A fitted model's guesses for known or invented materials.

[ML-r2SCAN+rVV10] Cr3S4 homobilayer (remark: this method failed a lab check): work of separation = 0.366 J m-2
[ML-r2SCAN+rVV10] TiGeTe homobilayer (remark: this method failed a lab check): work of separation = 0.462 J m-2
[ML-r2SCAN+rVV10] BaPbBr4 homobilayer (remark: this method failed a lab check): work of separation = 0.249 J m-2
[ML-r2SCAN+rVV10] SnSbO3F homobilayer (remark: this method failed a lab check): work of separation = 0.421 J m-2
[ML-r2SCAN+rVV10] TaSe2Cl2 homobilayer (remark: this method failed a lab check): work of separation = 0.234 J m-2
[ML-r2SCAN+rVV10] CuNbI homobilayer (remark: this method failed a lab check): work of separation = 0.319 J m-2
[ML-r2SCAN+rVV10] bilayer Mn(OH)2 (remark: this method failed a lab check): work of separation = 0.568 J m-2
[ML-r2SCAN+rVV10] HfNbSe4 homobilayer (remark: this method failed a lab check): work of separation = 0.337 J m-2